Machine-learning estimates, not calculations

Task: estimate the ML-hybrid DFT (HSE06) result for substitutional copper adjacent to an interstitial nickel atom in c-Si (remark: shallow levels aren't counted).
Answer: (+/0) defect level below the bottom of the conduction band 1.03 eV